Approximate values: calculated results with some random noise added.

The predicted E(As site, bulk GaAs) − E(main interface site) for bismuth substituted for arsenic or phosphorus at the interface between In0.5Ga0.5P and the GaAs(001) substrate (1.56×10¹⁴ cm⁻²), using approximate r²SCAN, is 0.0 eV.
Method: approximate r²SCAN; property: E_b(sol–vac) (attraction positive); structure: vacancy-assisted diffusion of substitutional indium on molybdenum sites in cubic Mo (molybdenum) (#229, bcc); value: about 0.57 eV.
Evaluating the metastable triple donor level (2+/3+) below E_c for C on O's site next to N on O's site in HfO2 (Pca21) with approximate HSE gives 2.80 eV.
For the lowest energy found relative to the nearest-neighbour configuration for defects 4.22 Å apart in charge state -3 of a carbon substitutional on oxygen paired with a lanthanum substitutional on hafnium (CO–LaHf) in polar orthorhombic hafnium oxide (#29), approximate r²SCAN yields -0.5 eV.
Note on Pb in place of Ge or Si at the interface of Ge on Si(001) (1.69×10¹⁴ per cm²): segregation energy from bulk Si with approximate HSE is -0.12 eV.
Property: donor ionization energy (0/+); system: a lanthanum substitutional on hafnium paired with a lanthanum substitutional on hafnium (LaHf–LaHf) in o-hafnium oxide (#29) (remark: the host may rearrange around La_Hf–La_Hf(+1)); approximate HSE value: 4.9 eV.
For the band offset shift (AlAs − GaAs) for nitrogen occupying the arsenic site at the boundary between the AlAs layer and the underlying GaAs(001) (1.56×10¹⁴ cm⁻²), the approximate HSE value is about 0.04 eV.
For a gallium substitutional on zinc paired with a zinc vacancy (GaZn–VZn) in wurtzite zinc oxide, approximate r²SCAN gives the binding energy E_b (energy released on pairing) for (Ga_Zn-V_Zn)^0 from Ga_Zn^+ + V_Zn^- as about 1.0 eV.
For the binding energy E_b (energy released on pairing) for (V_O-V_O)^- from V_O^- + V_O^0 for an oxygen divacancy (VO–VO) in θ-alumina (#12), the approximate PBE0 value is 0.10 eV.
Our approximate r2SCAN with HSE06 band edges estimate of the Schottky barrier Φ_p for Sc5Si3 on F-terminated diamond (111) (remark: this method failed its lab check) is 5.1 eV.
Question: For Pm-3m YPt3(100) on Pnma Ca2Sn(001) (remark: this method failed a lab check: a barrier's change between two metals on one substrate), what is the Schottky barrier Φ_p in approximate r2SCAN+rVV10 with HSE06 band edges? Answer: about 0.13 eV.
If approximate HSE is used for an oxygen substitutional on nitrogen paired with a silicon vacancy (ON–VSi) in β-silicon nitride (#176) (remark: the host may rearrange around O_N–v_Si(+1); the host may rearrange around O_N–v_Si(0); O_N–v_Si can rearrange into a lower defect), the resulting donor level (0/+) above E_v is about 0.50 eV.
